The following values are all machine-learning estimates of the named functional's results, rather than calculations or measurements. Some random noise has been added.

Surrogate HSE06 neutral-state binding energy for Cr substituting for Ge immediately neighbouring substitutional Ni on the Ge site in SiGe (F-43m): 0.5 eV.
Turning to the Hf_i defect trapped by the N4V complex in germanium, the surrogate HSE06 interstitial trapping energy (energy before capture minus energy after, neutral charge states throughout) amounts to about 3.3 eV.
Going by surrogate HSE06, the capture energy (drop in energy on adding one neutral interstitial to the neutral cluster) for Si containing a single F interstitial attached to the vacancy-centred Te3V cluster should be about 2.8 eV.
For the first-neighbour pair formed by substitutional Co and Al at a site normally held by Ge in Ge, we find the surrogate HSE06 neutral-pair binding energy (positive when the pair is more stable than its separate neutral parts) to be 0.67 eV.
Within surrogate HSE06, the neutral-pair binding energy for the first-neighbour pair formed by Co at an interstitial site and a single Sb atom replacing Si in SiGe (F-43m) comes to 0.88 eV.
The surrogate HSE06 result for the association energy (energy released on pairing, with all species neutral) of Nb at an interstitial site paired with a single Li atom replacing Ge at nearest-neighbour distance in Ge is 2.6 eV.
With exchange and correlation described by surrogate HSE06, the binding energy (drop in energy from two distant neutral defects to one neutral pair) for Ni substituting for Ge immediately neighbouring a single Ag interstitial in SiGe, ordered as zinc blende (the real alloy is random) is about 1.33 eV.
Here the incremental interstitial binding energy for Na at an interstitial site trapped by a complex of one vacancy and one Si on adjoining lattice sites in Ge (remark: all defects neutral) is given by surrogate HSE06 as about 1.67 eV.
In this work, the neutral-pair binding energy for the Cl interstitial immediately neighbouring the Bi_Ge substitutional defect in Ge (Fd-3m) at the surrogate HSE06 level is about 0.60 eV.
The predicted overall binding energy for the vacancy-dopant cluster B2GaV in Ge (remark: all defects neutral), using surrogate HSE06, is 0.5 eV.
Property: binding energy (drop in energy from two distant neutral defects to one neutral pair); system: a single B atom replacing Si adjacent to Zn at an interstitial site in SiGe, ordered as zinc blende (the real alloy is random); surrogate HSE06 value: 1.2 eV.
Checked the surrogate HSE06 incremental binding energy (separate cluster and interstitial minus the combined complex, all neutral) for an extra O atom between lattice sites attached to a vacant site bordered by four Sb in substitutional positions in Ge (Fd-3m) and got 1.06 eV.
The binding energy of the added interstitial for silicon containing Ti at an interstitial site attached to a monovacancy with two C substituted in its first shell (remark: all defects neutral), according to surrogate HSE06, is 4.71 eV.
Within surrogate HSE06, the total binding energy (neutral cluster relative to all its separate neutral parts, positive if bound) for a monovacancy with one Bi and one Zn substituted in its first shell in germanium comes to 3.05 eV.
Result for the nearest-neighbour pair of the Be-on-Si substitution and a single Mg atom replacing Ge in SiGe, ordered as zinc blende (the real alloy is random), surrogate HSE06 level, binding energy (energy released when two neutral defects form a neutral pair): 1.2 eV.
Density functional theory with surrogate HSE06 puts the sequential binding energy (energy with which the preformed neutral cluster holds one further neutral interstitial) for the defect in silicon made by adding an extra O atom between lattice sites to a monovacancy with one Ge substituted in its first shell at about 2.6 eV.
In the case of interstitial Pd added to a dopant-vacancy complex of composition SiV in Ge (Fd-3m), the trap binding energy (last interstitial only, all species neutral, positive if trapped) from surrogate HSE06 is 3.64 eV.
